Neural-network predictions for real and hypothetical materials.

With ML-DFT-r2SCAN, we obtain for LuCu5AgSnPd3 (P-3m1) a color coordinate L* of 79.8.

With ML-DFT-r2SCAN, we obtain for Sr2BP2F (Pnma) a mean LO phonon frequency ω_LO of 34.7 meV.

With ML-DFT-r2SCAN, we obtain for TbBi2O4F (P21) a bulk modulus of 60 GPa.

Calculations on La2Zr3Cu2Se6S4 (P4) with ML-DFT-HSE06 yield an estimated direct gap E_g,dir with spin-orbit coupling included of 0.97 eV.

With ML-r²SCAN+rVV10, we obtain for Tl2Cu3(AsF6)F6 (R-3m) a Fermi-level spin polarization of -100 %.

Calculations on MnCo3S4 (Cmm2) with ML-r²SCAN+U and HSE06 yield a maximum longitudinal piezoelectric stress coefficient of 0.26 C m⁻².

With ML-DFT-r2SCAN, we obtain for Y6VSi2S14 (P2/m) a vibrational free energy at 1000 K of -318 meV atom⁻¹.

With ML-DFT-r2SCAN, we obtain for DyPdSb (P63mc) a bulk modulus of 98 GPa.